Compound & Space group & Case & Theory & Remark & Result \\
\hline
Sc5HfRu6 & Immm & - & ML-r²SCAN & - & absorption of a small sphere in water (700 to 1350 nm) 10.8 μm²/μm³ \\
MgIn$_{2}$Sn$_{2}$ & Cmcm, No. 63 & - & ML-r²SCAN & - & interband ε2 (1.5 eV) 39.7 \\
KLaS$_{4}$ & P4/nbm, No. 125 & - & ML-r2SCAN+rVV10 & - & isochoric specific heat at 298 K 0.445 J/(g K) \\
ZrMnGa$_{2}$O$_{6}$ & P4$_{2}$mc, No. 105 & temperature: 300 K & ML-r2SCAN+U & - & median free path (heat carriers) 56 nm \\
Sr$_{2}$InWO$_{6}$ & P2$_{1}$2$_{1}$2$_{1}$, No. 19 & - & ML-r2SCAN+U & - & elastic constant (C12) 109 GPa \\
Be$_{2}$Al$_{3}$PN$_{6}$ & P31m, No. 157 & - & ML-r²SCAN & - & distance to the next conduction band 0.61 eV \\
danburite (CaSi$_{2}$B$_{2}$O$_{8}$) & - & - & ML-r²SCAN & - & mean longitudinal polar phonon 85.2 meV \\
CoSi$_{6}$ & Im$\bar{3}$m, No. 229 & - & ML-r²SCAN & - & mean interband ε2 from 800 to 2500 nm 21.6 \\
ZrMoP & P$\bar{6}$2m, No. 189 & - & ML-r²SCAN & - & lowest plasma frequency 1.95 eV \\
Zn$_{4}$CaAu$_{2}$O$_{8}$ & I4/mmm, No. 139 & - & ML-r²SCAN & - & formation energy with spin-orbit coupling -1.28 eV/atom \\
Ag3Nb8Cu & Pm-3m & - & ML-r²SCAN & - & interband ε2 (1.5 eV) 35.1 \\
K2Mo3O9(SeO3) & P63 & - & ML-r²SCAN & - & Debye temperature 313 K \\
Cmcm SrSn(010) on Fm-3m NaCl(100), fit 2 & - & - & ML-r2SCAN+rVV10 with HSE06 band edges & this method failed a lab check & hole barrier 5.94 eV \\
Ba$_{16}$Ga$_{8}$TaNb$_{7}$O$_{48}$ & I4mm, No. 107 & - & ML-r2SCAN shifted to the HSE06 gap & - & refractive index at 589 nm (along c) 2.15 \\
Zn2PdF6 & P-4 & - & ML-r2SCAN0 & - & magnetic moment 0.000 μB per atom \\
Hf$_{2}$MnAl$_{3}$ & R$\bar{3}$m, No. 166 & - & ML-r²SCAN & - & universal anisotropy index 0.0243 \\